All results below come from a machine-learned surrogate that estimates what the named method would give; none is a calculation or measurement. Some random noise has been added.

With exchange and correlation described by ML-estimated HSE06, the trap binding energy (last interstitial only, all species neutral, positive if trapped) for interstitial Cu added to a vacant site bordered by three N in substitutional positions in Ge is 2.2 eV.
We consider the S-on-Si substitution and a vacancy on the Si sublattice on neighbouring sites in SiGe, for which the ML-estimated HSE06 neutral complex binding energy is about 2.42 eV.
For a complex of a single Mg atom replacing Si and the Mn interstitial at nearest-neighbour separation in SiGe, ordered as zinc blende (the real alloy is random), the binding energy (separated minus paired, all defects neutral) expected from ML-estimated HSE06 is 2.0 eV.
At the ML-estimated HSE06 level, the trapping energy (energy released when the neutral cluster binds one more neutral interstitial) for one Co atom in an interstitial position attached to a complex of one vacancy and four Mg on adjoining lattice sites in Si (Fd-3m) is 2.7 eV.
ML-estimated HSE06 predicts the binding energy (cost of moving the two defects far apart, all species neutral) for a pair of adjacent defects in SiGe, ordered as zinc blende (the real alloy is random) comprising Br on the Si sublattice and substitutional Cu on the Ge site to be 2.14 eV.
Note that the ML-estimated HSE06 neutral complex binding energy for the nearest-neighbour configuration of Hf occupying one Si site and the Li_i defect in SiGe (F-43m) is about 0.2 eV.
Going by ML-estimated HSE06, the pair stabilization energy (energy saved by combining two neutral defects into a neutral complex) for the Te-on-Ge substitution paired with an extra W atom between lattice sites at nearest-neighbour distance in germanium should be 0.7 eV.
The entry for the nearest-neighbour configuration of the Sc_i defect and one Li atom in place of a host Si atom in SiGe (F-43m) records the ML-estimated HSE06 defect-pair binding energy (all species neutral, positive for attraction) as 2.76 eV.
For Mn at an interstitial site paired with Ga substituting for Ge at nearest-neighbour distance in SiGe (F-43m), the ML-estimated HSE06 complex binding energy (sum of the two neutral formation energies minus that of the neutral pair) is 1.3 eV.
The ML-estimated HSE06 functional places the interstitial trapping energy for Si (Fd-3m) containing Cr at an interstitial site attached to the dopant-decorated vacancy Te4V (remark: all defects neutral) at about 0.2 eV.
